Estimated by a model fitted to DFT

sinoite (Si2N2O), Li_Si substitution paired with a Li_i interstitial | ML-estimated HSE06 | equilibrium binding energy at the conduction band's bottom: 0.47 eV
Hf0.5Zr0.5O2 in hafnia's polar orthorhombic form, with Hf and Zr in alternate (001) planes, In-on-Hf substitution immediately neighbouring substitutional Zr on the Hf site | ML-HSE06 | binding energy (positive if they attract) (In_Hf(-1) + Zr_Hf(-1) → In_Hf–Zr_Hf(-2)): -0.09 eV
α-quartz GeO2 in P3121, nearest-neighbor pair of S substituting for O and P replacing a Ge atom | surrogate HSE06 | binding energy (positive if they attract) (P_Ge(+1) + S_O(0) → P_Ge–S_O(+1)): -0.08 eV
polar orthorhombic HfO2, Al occupying one Hf site paired with a vacant Hf site at nearest-neighbour distance | ML-HSE06 | fixed-charge binding energy for Al_Hf(-1) + v_Hf(-4) → Al_Hf–v_Hf(-5): -0.02 eV
TaN in P-6m2, Ag(N) diffusing via V(N), WC-type | estimated r2SCAN | long-range migration barrier: 4.99 eV
wurtzite GaN, interstitial Ag atoms with charge +1 | ML-estimated HSE06 | kinetic barrier to long-range diffusion: 0.83 eV
Y2O3 in Ia-3, 0 state of mobile interstitial Ar, bixbyite | ML-estimated r2SCAN | diffusion barrier: 1.31 eV
ZnTe in F-43m, diffusing S interstitials in the -2 charge state, zinc-blende | ML-estimated r2SCAN | activation energy for migration: 1.24 eV
WSe2 in P63/mmc, mobile interstitial Ta in charge state +2, bulk 2H | surrogate r2SCAN | kinetic barrier to long-range diffusion: 1.82 eV
CuAu-I ordered InGaAs2, Be_In-Ti_Ga pair, an ordered alloy | surrogate HSE06 | binding energy at E_F = mid-gap: 0.26 eV
monoclinic ZrO2, V_O-Cu_i complex | estimated HSE06 | neutral binding energy: 1.61 eV
anatase (TiO2), Cu on Ti's site next to Ge on Ti's site | surrogate HSE06 | neutral-state association energy: 0.25 eV
SiO2, interstitial Ag atom in charge state +2, α-quartz | ML-estimated HSE06 | activation energy for migration: 0.15 eV
bixbyite In2O3, P on In's site next to interstitial O | ML-predicted HSE06 (remark: shallow levels aren't counted) | transition level above valence band (+2/0): 1.71 eV
Al2O3 in R-3c, migration of interstitial tin, corundum, charge +2 | ML-HSE06 | kinetic barrier to long-range diffusion: 2.55 eV
β-Ga2O3, C_O substitution next to a Sr_Ga substitution | ML-estimated HSE06 (remark: shallow levels aren't counted) | charge transition level (+3/+1) below the conduction band minimum: 1.64 eV
hexagonal BN, complex of fluorine substituting for nitrogen and a missing nitrogen atom | ML-HSE06 | energy released by the reaction F_N(0) + v_N(+1) → F_N–v_N(+1): 1.29 eV
wurtzite AlN, Ca on Al's site next to Nb on Al's site | ML-HSE06 (remark: shallow levels aren't counted) | ε(+1/0) referenced to the valence band edge: 3.54 eV
rock-salt MgO, Lu on Mg's site next to Sc on Mg's site | ML-HSE06 (remark: shallow levels aren't counted) | energy of the 0/-1 transition above the valence band top: 6.44 eV
wurtzite BeO, substitutional N on the O site directly beside substitutional Cd on the Be site | ML-estimated HSE06 (remark: shallow levels aren't counted) | +3/+2 ionization level above the VBM: 0.38 eV
c-Si, interstitial Fe paired with an extra, interstitial Mn atom | surrogate HSE06 | binding energy (positive if they attract) (Fe_i(+1) + Mn_i(+1) → Fe_i–Mn_i(+2)): 0.24 eV
ZnO in P63mc, Ti migration by the interstitial mechanism, wurtzite, charge +2 | surrogate HSE06 | migration barrier: 1.18 eV
GaSb in F-43m, Ti migration by the interstitial mechanism, zinc-blende, charge +1 | ML-estimated HSE06 | rate-limiting migration barrier: 1.37 eV
cubic GaP, interstitial F beside a vacant P site | ML-HSE06 | fixed-charge binding energy (q = 0): 1.81 eV
tetragonal SrTiO3, Ca on Ti's site next to Lu on Sr's site | ML-HSE06 | complex binding energy, Ca_Ti(-2) + Lu_Sr(+1) → Ca_Ti–Lu_Sr(-1): 0.08 eV
SiC in P63mc, Cr interstitial carrying total charge +2, 4H | ML-r2SCAN | long-range migration barrier: 3.17 eV
fluorite CeO2, complex of a single N atom replacing O and a single Cu atom replacing Ce at nearest-neighbour separation | ML-estimated HSE06 (remark: shallow levels aren't counted) | transition level above valence band (+2/+1): 1.89 eV
zinc-blende SiGe, first-neighbour pair formed by one Se atom in place of a host Ge atom and one Na atom in an interstitial position, an ordered alloy | ML-predicted HSE06 | defect-pair binding energy for Se_Ge(0) + Na_i(+1) + 2 e⁻ → Se_Ge–Na_i(-1): 0.59 eV
Cu2O, Be(i)^+2, cuprite | surrogate r2SCAN | migration barrier: 0.59 eV
hafnon (HfSiO4), N on O's site next to Sr on Hf's site | ML-HSE06 (remark: shallow levels aren't counted) | transition level above valence band (0/-1): 2.02 eV
bulk 2H-MoS2, complex of an interstitial Li atom and interstitial Li at nearest-neighbour separation | ML-estimated HSE06 | binding energy when E_F lies at the valence band's top: -0.37 eV
InGaZnO4 in P2/m, nearest-neighbor pair of a gallium vacancy and substitutional hafnium on the zinc sublattice, an ordered alloy | ML-HSE06 (remark: shallow levels aren't counted) | +2/0 ionization level above the VBM: 0.93 eV